Estimated by a model fitted to DFT

surrogate r2SCAN predicts that Co_Si–V_Si pair in orthorhombic NiSi has a long-range migration barrier of 1.76 eV.

surrogate HSE06 predicts that the nearest-neighbour pair of one Se atom in place of a host O atom and C substituting for Al in corundum (Al2O3) (remark: shallow levels aren't counted) has a -1/-2 level, VBM-referenced of 6.01 eV.

estimated HSE06 gives the 1NN complex of Li at an interstitial site with one Cr atom in an interstitial position in α-quartz SiO2 a Fermi-level-dependent binding energy at the valence band's top of -1.65 eV.

estimated HSE06 predicts that substitutional chlorine on the carbon sublattice paired with a copper interstitial in 4H-SiC (remark: shallow levels aren't counted) has a +1/0 ionization level above the VBM of 2.48 eV.

estimated HSE06 gives substitutional Cu on the Ga sublattice next to Se at an O site in β-Ga2O3 (C2/m) (remark: shallow levels aren't counted) a -1/-2 ionization level above the VBM of 3.13 eV.

ML-estimated HSE06 gives Pd on Si's site next to interstitial Si in silicon a binding energy (Fermi level at the valence band's top) of 1.39 eV.

ML-HSE06 gives Te substituting for N paired with interstitial H in wurtzite GaN (P63mc) a complex binding energy, Te_N(+1) + H_i(+1) → Te_N–H_i(+2) of -0.33 eV.

estimated HSE06 gives In in place of one Ti atom paired with Na at a Ti site in anatase TiO2 (I41/amd) a binding energy of the complex formed via In_Ti(-1) + Na_Ti(0) → In_Ti–Na_Ti(-1) of 0.24 eV.